Values estimated by a neural network for possibly hypothetical materials.

ML-r2SCAN+rVV10 with HSE06 band edges run on cubic AgBr (100) on top of trigonal Ge3N4 (10-10) finished: conduction band offset (film relative to the substrate) = -1.4 eV
ML-r2SCAN+rVV10 with HSE06 band edges run on rhombohedral Ba2PCl (10-14) on top of rhombohedral Ag3AsSe3 (11-20) finished: conduction band offset (film relative to the substrate) = 0.4 eV
ML-r2SCAN+rVV10 with HSE06 band edges run on cubic Ca2Nb2O7 (110) on top of cubic ZnAl2S4 (100) finished: conduction band offset (film relative to the substrate) = -0.6 eV
ML-r2SCAN+rVV10 with HSE06 band edges run on orthorhombic GdGaO3 (100) on top of cubic Si (100), fit 3 (remark: 4f levels left out) finished: conduction band offset (film relative to the substrate) = 0.7 eV
ML-r2SCAN+rVV10 with HSE06 band edges run on cubic SrTiO3 (100) on top of cubic YN (100) finished: conduction band offset (film relative to the substrate) = 0.6 eV
ML-r2SCAN+rVV10 with HSE06 band edges run on rhombohedral Ga2O3 (01-12) on top of cubic ZnTe (110) finished: conduction band offset (film relative to the substrate) = -0.5 eV
ML-r2SCAN+rVV10 with HSE06 band edges run on Ibam SiSe2(010) on I-42d AgInS2(101) finished: conduction band offset (film relative to the substrate) = 0.8 eV
ML-r2SCAN+rVV10 with HSE06 band edges run on orthorhombic Cu2ZnSiS4 (010) on top of tetragonal Na2HgO2 (110) finished: conduction band offset (film relative to the substrate) = 1.1 eV
ML-r2SCAN+rVV10 with HSE06 band edges run on tetragonal MgGeAs2 (001) on top of tetragonal Li2CN2 (101) finished: conduction band offset (film relative to the substrate) = -1.6 eV
ML-r2SCAN+rVV10 with HSE06 band edges run on hexagonal Si3N4 (0001) on top of orthorhombic SrCaSn (001) finished: conduction band offset (film relative to the substrate) = 2.8 eV
ML-r2SCAN+rVV10 with HSE06 band edges run on Cmce BaSiN2(010) on Fm-3m CaF2(111) finished: conduction band offset (film relative to the substrate) = 1.9 eV
ML-r2SCAN+rVV10 with HSE06 band edges run on cubic ZnTe (110) on top of trigonal Mg3Sb2 (10-11) finished: conduction band offset (film relative to the substrate) = 0.7 eV
ML-r2SCAN+rVV10 with HSE06 band edges run on P63mc BeO(0001)A on Pca21 HfO2(210) finished: conduction band offset (film relative to the substrate) = 2.8 eV
ML-r2SCAN+rVV10 with HSE06 band edges run on R3m InSe(0001) on P2/c InTaO4(11-1) finished: conduction band offset (film relative to the substrate) = -2.0 eV
ML-r2SCAN+rVV10 with HSE06 band edges run on orthorhombic GeS (100) on top of orthorhombic FeAs2 (101) finished: conduction band offset (film relative to the substrate) = 0.0 eV
ML-r2SCAN+rVV10 with HSE06 band edges run on cubic Ar (100) on top of orthorhombic Ba2ZnSb2 (010) finished: conduction band offset (film relative to the substrate) = 1.7 eV
ML-r2SCAN+rVV10 with HSE06 band edges run on orthorhombic TaVO5 (010) on top of cubic AlAs (110) finished: conduction band offset (film relative to the substrate) = -1.6 eV
ML-r2SCAN+rVV10 with HSE06 band edges run on cubic Li2O (111) on top of orthorhombic Ba2In2O5 (100) finished: conduction band offset (film relative to the substrate) = 3.4 eV
ML-r2SCAN+rVV10 with HSE06 band edges run on P42/nmc HgI2(001) on Cmc21 Si2N2O(110) finished: conduction band offset (film relative to the substrate) = -4.3 eV
ML-r2SCAN+rVV10 with HSE06 band edges run on cubic BeSe (110) on top of rhombohedral CuCrO2 (1-102) finished: conduction band offset (film relative to the substrate) = 0.4 eV
ML-r2SCAN+rVV10 with HSE06 band edges run on cubic NiO (100) on top of cubic ZnGa2O4 (110), fit 2 finished: conduction band offset (film relative to the substrate) = 1.9 eV
ML-r2SCAN+rVV10 with HSE06 band edges run on cubic SrTiO3 (110) on top of cubic SnTe (110) finished: conduction band offset (film relative to the substrate) = -0.1 eV
ML-r2SCAN+rVV10 with HSE06 band edges run on R-3m KYS2(10-14) on Fm-3m Na2S(110) finished: conduction band offset (film relative to the substrate) = -0.1 eV
ML-r2SCAN+rVV10 with HSE06 band edges run on monoclinic As2Te3 (100) on top of orthorhombic Pb2OClF (010) finished: conduction band offset (film relative to the substrate) = -0.6 eV
ML-r2SCAN+rVV10 with HSE06 band edges run on tetragonal PbTiO3 (100) on top of tetragonal ThOS (001) finished: conduction band offset (film relative to the substrate) = 1.8 eV
ML-r2SCAN+rVV10 with HSE06 band edges run on cubic Na2Te (111) on top of monoclinic HfSe3 (001) finished: conduction band offset (film relative to the substrate) = 2.3 eV
ML-r2SCAN+rVV10 with HSE06 band edges run on P63mc ZnO(10-10) on Pnma Ca2Sn(001), fit 3 finished: conduction band offset (film relative to the substrate) = -0.8 eV
ML-r2SCAN+rVV10 with HSE06 band edges run on cubic In2O3 (110) on top of orthorhombic Bi2Al4O9 (010) finished: conduction band offset (film relative to the substrate) = -1.6 eV
ML-r2SCAN+rVV10 with HSE06 band edges run on cubic PbS (110) on top of cubic PbTiO3 (100) finished: conduction band offset (film relative to the substrate) = -0.6 eV
ML-r2SCAN+rVV10 with HSE06 band edges run on F-43m InAs(110) on R-3m KPrO2(0001) (remark: 4f levels left out) finished: conduction band offset (film relative to the substrate) = -4.9 eV
ML-r2SCAN+rVV10 with HSE06 band edges run on hexagonal CdSe (10-10) on top of orthorhombic LaOS (111) finished: conduction band offset (film relative to the substrate) = -1.8 eV
ML-r2SCAN+rVV10 with HSE06 band edges run on cubic CuI (110) on top of rhombohedral CaCO3 (0001) finished: conduction band offset (film relative to the substrate) = -2.1 eV